# Machine-learning estimates for materials that may not exist

We ran an ML model of a dielectric-dependent hybrid + spin-orbit coupling on the Bi0.5Y0.5ScO3/BiScO3 interface on a (001) Ba0.5Sr0.5TiO3 substrate (remark: this method failed a lab check) and found that its hole barrier from the first layer into the second is 0.06 eV.

When LaAl0.75Sc0.25O3/LaGa0.5In0.5O3 on LaIn0.5Lu0.5O3(001) is calculated with an ML model of a dielectric-dependent hybrid + spin-orbit coupling (remark: this method failed a lab check), the hole barrier from the first layer into the second is 0.08 eV.

We ran an ML model of a dielectric-dependent hybrid + spin-orbit coupling on the β-Al1.25In0.25Ga0.5O3/β-Ga1.75Al0.25O3 interface on a (−201) β-Al0.5Ga1.5O3 substrate (remark: this method failed a lab check) and found that its hole barrier from the first layer into the second is -0.06 eV.

We ran an ML model of a dielectric-dependent hybrid + spin-orbit coupling on the BaSn0.75Hf0.25O3/KSb0.5Ta0.5O3 interface on a (001) BaHf0.25Sn0.75O3 substrate (remark: this method failed a lab check) and found that its hole barrier from the first layer into the second is -0.18 eV.

We ran an ML model of a dielectric-dependent hybrid + spin-orbit coupling on the β-Ga1.75In0.25O3/β-Ga0.75Al1.25O3 interface on a (−201) β-Ga2O3 substrate (remark: this method failed a lab check) and found that its hole barrier from the first layer into the second is 0.41 eV.

We ran an ML model of a dielectric-dependent hybrid + spin-orbit coupling on the NaNbO3/Ca0.5Ba0.5TiO3 interface on a (001) BaTiO3 substrate (remark: this method failed a lab check) and found that its hole barrier from the first layer into the second is -0.09 eV.

When LaLuO3/K0.5Na0.5NbO3 on LaAl0.25Sc0.75O3(001) is calculated with an ML model of a dielectric-dependent hybrid + spin-orbit coupling (remark: this method failed a lab check), the hole barrier from the first layer into the second is 0.25 eV.

We ran an ML model of a dielectric-dependent hybrid + spin-orbit coupling on the SrZrO3/KSb0.75Ta0.25O3 interface on a (001) BiScO3 substrate (remark: this method failed a lab check) and found that its hole barrier from the first layer into the second is -0.02 eV.